Output of a DFT surrogate for real and hypothetical materials (not simulated directly)

[ML-r²SCAN+rVV10 shifted to the HSE06 gap] C7H9BrOS [P2_1/c, No. 14]: direct absorption edge (α = 10 μm⁻¹) = 4.62 eV
[ML-r²SCAN+rVV10 shifted to the HSE06 gap] RhSbCl [C2/m]: direct absorption edge (α = 10 μm⁻¹) = 1.74 eV
[ML-r²SCAN shifted to the HSE06 gap + spin-orbit coupling] Cs4US5 [I4]: direct absorption edge (α = 10 μm⁻¹) = 2.63 eV
[ML-r²SCAN shifted to the HSE06 gap] ScTiSbO6 [P4_2nm, No. 102]: direct absorption edge (α = 10 μm⁻¹) = 4.77 eV